Machine-learning estimates, not calculations

BaSnF6(10-10) with a Cu(110) overlayer was studied in surrogate r²SCAN+rVV10 (remark: this method failed a lab check: work of separation), where its work of separation W<sub>sep</sub> equals 0.42 J/m^2.

Within surrogate r²SCAN+rVV10, Fm-3m ThN(100) on P4/mmm Ca3BN3(110) (remark: this method failed a lab check: work of separation) is found to have a work of separation W<sub>sep</sub> of 1.56 J/m^2.

Yb(100) [Fm-3m]/Sr<sub>2</sub>NI(11-20) [R-3m] was studied in surrogate r²SCAN+rVV10 (remark: this method failed a lab check: work of separation), where its work of separation W<sub>sep</sub> equals 0.82 J/m^2.

K<sub>2</sub>HgO<sub>2</sub>(001) [I4/mmm]/YCuS<sub>2</sub>(100) [Pnma] was studied in surrogate r²SCAN+rVV10, where its work of separation W<sub>sep</sub> equals 0.34 J/m^2.

Within surrogate r²SCAN+rVV10, R-3m PtCoO2(0001) on P-3m1 MgI2(0001) (remark: this method failed a lab check: work of separation) is found to have a work of separation W<sub>sep</sub> of 0.91 J/m^2.

Within surrogate r²SCAN+rVV10, CuAu<sub>3</sub>(111) [Pm-3m]/LaRh<sub>2</sub>(111) [Fd-3m] is found to have a work of separation W<sub>sep</sub> of 3.12 J/m^2.

WO<sub>2</sub>(111) with a Zr(0001) overlayer was studied in surrogate r²SCAN+rVV10 (remark: this method has passed no lab check, and failed one on pairs that react), where its work of separation W<sub>sep</sub> equals 3.38 J/m^2.

Within surrogate r²SCAN+rVV10, Hf<sub>2</sub>Ge(101) [I4/mcm]/ZrO<sub>2</sub>(100) [P4<sub>2</sub>/nmc] (remark: this method failed a lab check: work of separation) is found to have a work of separation W<sub>sep</sub> of 1.8 J/m^2.